## potassium sodium gold phosphide (K3Na2AuP2) [P63/mmc], Mg(Na) center, growth conditions giving the lowest defect formation energy
ML-r2SCAN with HSE06 band edges results
remark: further charges may be stable
formation energy (EF = Eg/2): 0.50 eV

## SOF2 [P21], F(O) center, growth conditions giving the lowest defect formation energy
ML-r2SCAN+rVV10 with HSE06 band edges results
remark: further charges may be stable
formation energy (EF = Eg/2): 0.91 eV

## BaLaAlHfO6 [R3], interstitial H
an ML model of the study of a defect (r2SCAN, against HSE06's band edges) results
remark: further charges may be stable
defect formation energy E_f (EF at midgap, most favorable chemical potentials): 1.56 eV

## HgCd2Te3 [Cc], Br on Te's site, in the growth that favours it most
ML-r2SCAN+rVV10 with HSE06 band edges results
remark: further charges may be stable
formation energy (EF = Eg/2): 0.37 eV

## yttrium aluminum selenide (YAlSe3) [Pm], Cl(Se) center, growth conditions giving the lowest defect formation energy
ML-r2SCAN with HSE06 band edges results
remark: further charges may be stable
formation energy (EF = Eg/2): 0.16 eV

## CsTbZnSe3 [Cmcm], Tb on Zn's site, in the growth that favours it most
ML-r2SCAN+rVV10 with HSE06 band edges results
remark: further charges may be stable
formation energy (EF = Eg/2): 1.44 eV

## ZnGaAsS [R3m], W(Ga) center
an ML model of the study of a defect (r2SCAN, against HSE06's band edges) results
remark: further charges may be stable
defect formation energy E_f (EF at midgap, most favorable chemical potentials): 2.96 eV

## niobium sulfide (Nb2S9) [P-1], O(S) center, growth conditions giving the lowest defect formation energy
ML-r2SCAN+rVV10 with HSE06 band edges results
remark: further charges may be stable
formation energy (EF = Eg/2): 1.44 eV

## bismuth indium sulfide (BiIn3S4) [Cc], Te(i) center
an ML model of the study of a defect (r2SCAN+rVV10, against HSE06's band edges) results
remark: further charges may be stable
defect formation energy E_f (EF at midgap, most favorable chemical potentials): 1.26 eV

## ZnGa4As4S [R3m], Li(Zn) center, growth conditions giving the lowest defect formation energy
ML-r2SCAN with HSE06 band edges results
remark: further charges may be stable
formation energy (EF = Eg/2): -0.18 eV

## Y2Ge2O7 [Fd-3m], V on Ge's site
an ML model of the study of a defect (r2SCAN, against HSE06's band edges) results
remark: further charges may be stable
defect formation energy E_f (EF at midgap, most favorable chemical potentials): 0.27 eV

## barium aluminum fluoride (Ba3AlF9) [Pnma], La(Ba) center, growth conditions giving the lowest defect formation energy
ML-r2SCAN with HSE06 band edges results
remark: further charges may be stable
formation energy (EF = Eg/2): -1.85 eV

## pyrochlore In2Ge2O7, Cl(O) center, growth conditions giving the lowest defect formation energy
ML-r2SCAN with HSE06 band edges results
remark: further charges may be stable
formation energy (EF = Eg/2): 1.69 eV

## MgGeP2 [I-42d], Sb(Ge) center
an ML model of the study of a defect (r2SCAN, against HSE06's band edges) results
remark: further charges may be stable
defect formation energy E_f (EF at midgap, most favorable chemical potentials): 1.10 eV

## KNaLaNbO5 [P4/nmm], Zr(La) center, growth conditions giving the lowest defect formation energy
ML-r2SCAN with HSE06 band edges results
remark: further charges may be stable
formation energy (EF = Eg/2): 0.17 eV

## strontium zinc oxide (SrZn2O3) [Imm2], Li(Zn) center, growth conditions giving the lowest defect formation energy
ML-r2SCAN with HSE06 band edges results
remark: further charges may be stable
formation energy (EF = Eg/2): 0.35 eV